A fitted model's guesses for possibly hypothetical materials (not simulated directly).

compound & space group & functional & surface energy per unit area [J m-2] \\
\hline
tetragonal intermetallic Mg$_6$InSn(100) surface & P4/mmm & ML-r2SCAN & 0.71 \\
cubic intermetallic PdVTc$_2$(110) surface & Fm$\bar{3}$m & ML-r2SCAN & 2.40 \\